Neural-network predictions (not first-principles results):

CaTe8As4P4(10-10) (No. 173) was studied in ML-r2SCAN+rVV10, where its predicted surface bandgap Eg equals 0.64 eV.